NiAs2 deposited on GaN(000-1) by ML-r²SCAN with HSE06 band edges (remark: this method failed a lab check) => Schottky barrier height for electrons 1.42 eV
In0.3125Ga0.6875As0.1875Sb0.8125/In0.25Al0.75As grown on GaSb(110) by ML-HSE06+SOC (remark: this method failed a lab check) => valence band step from the second layer to the first layer 0.74 eV